Neural-network predictions for materials that may not exist:

Task: estimate the ML-r2SCAN meta-GGA result for In in the Ag matrix (T = 600 K).
Answer: Gibbs energy of GB segregation -0.12 eV

Task: estimate the ML-r2SCAN meta-GGA result for Tc in the Cu matrix (T = 400 K).
Answer: Gibbs energy of GB segregation -0.31 eV

Task: estimate the ML-r2SCAN meta-GGA result for Ir in the Ti matrix (T = 450 K).
Answer: Gibbs energy of GB segregation -0.54 eV

Q: What does ML-r2SCAN meta-GGA give for Al in the Ru matrix (T = 800 K)?
A: The Gibbs energy of GB segregation is -0.36 eV.

Q: What does ML-r2SCAN meta-GGA give for Co in hcp Co at 550 K?
A: The Gibbs energy of GB segregation is -0.10 eV.

Task: estimate the ML-r2SCAN meta-GGA result for Tl in the Pt matrix (T = 850 K).
Answer: Gibbs energy of GB segregation -0.42 eV

Task: estimate the ML-r2SCAN meta-GGA result for N in Ir at 450 K.
Answer: Gibbs energy of GB segregation -1.23 eV

Q: What does ML-r2SCAN meta-GGA give for Y in the Ti matrix (T = 450 K)?
A: The Gibbs energy of GB segregation is -0.28 eV.

Task: estimate the ML-r2SCAN meta-GGA result for N in the Al matrix (T = 650 K).
Answer: Gibbs energy of GB segregation -0.34 eV

Task: estimate the ML-r2SCAN meta-GGA result for I in the Ni matrix (T = 600 K).
Answer: Gibbs energy of GB segregation -1.33 eV

Task: estimate the ML-r2SCAN meta-GGA result for Sb in Ru at 650 K.
Answer: Gibbs energy of GB segregation -0.77 eV

Task: estimate the ML-r2SCAN meta-GGA result for Li in the Ag matrix (T = 900 K).
Answer: Gibbs energy of GB segregation -0.08 eV

Q: What does ML-r2SCAN meta-GGA give for Br in the Al matrix (T = 500 K)?
A: The Gibbs energy of GB segregation is -1.64 eV.

Task: estimate the ML-r2SCAN meta-GGA result for Tl in the Pt matrix (T = 600 K).
Answer: Gibbs energy of GB segregation -0.45 eV

Task: estimate the ML-r2SCAN meta-GGA result for As in Au at 700 K.
Answer: Gibbs energy of GB segregation -0.38 eV

Q: What does ML-r2SCAN meta-GGA give for Ge in the Cu matrix (T = 450 K)?
A: The Gibbs energy of GB segregation is -0.40 eV.